# Machine-learning estimates for known or invented materials (not simulated directly)

When Y5Ti3Zn18Pt7 (P-3m1) is calculated with ML-r2SCAN, the estimated energy gap is 0.00 eV.

We ran ML-r2SCAN on Mg<sub>3</sub>AgAs (P2<sub>1</sub>/m) and found that its estimated energy gap is 0.00 eV.

We ran ML-PBEsol on Ca<sub>2</sub>PtGe<sub>2</sub> (I4<sub>1</sub>md) and found that its estimated energy gap is 0.00 eV.

When SrHg<sub>3</sub> (P6<sub>3</sub>/mmc) is calculated with ML-r2SCAN, the estimated energy gap is 0.00 eV.

We ran ML-r²SCAN+U+rVV10 on CuIn<sub>4</sub>O<sub>7</sub> (Cmcm) and found that its estimated energy gap is 1.23 eV.

We ran ML-r²SCAN+rVV10 on Rb<sub>3</sub>Ba<sub>2</sub>RaPdSb<sub>2</sub> (Amm2) and found that its estimated energy gap is 0.00 eV.

We ran ML-r²SCANh on Sr10Mo4N15 (C2/c) and found that its estimated energy gap is 1.51 eV.

We ran ML-r2SCAN on SrYAuS<sub>3</sub> (Cmcm) and found that its estimated energy gap is 1.94 eV.

When Sr<sub>2</sub>HfUO<sub>6</sub> (Fm-3m) is calculated with ML-r2SCAN, the estimated energy gap is 0.72 eV.

We ran ML-r²SCAN+rVV10 on CoAs (P21) and found that its estimated energy gap is 0.00 eV.

We ran ML-r2SCAN on Ca<sub>5</sub>Mg<sub>4</sub>Ge (P4/mmm) and found that its estimated energy gap is 0.00 eV.

When Er<sub>2</sub>Mg (C2/m) is calculated with ML-r2SCAN (remark: 4f levels left out), the estimated energy gap is 0.00 eV.

When HfMg<sub>18</sub>Al<sub>11</sub>TeIrPt (I4/m) is calculated with ML-r2SCAN, the estimated energy gap is 0.00 eV.

When Cu<sub>2</sub>BeO<sub>4</sub> (I4<sub>1</sub>/amd) is calculated with ML-r²SCAN+U, the estimated energy gap is 0.76 eV.

We ran ML-r2SCAN on Ni<sub>2</sub>Pd<sub>3</sub>Cu<sub>2</sub>In (P-4m2) and found that its estimated energy gap is 0.00 eV.

We ran ML-r²SCAN+rVV10 on Ga<sub>5</sub>Lu<sub>10</sub>Sb<sub>8</sub>As<sub>7</sub> (C2) and found that its estimated energy gap is 0.00 eV.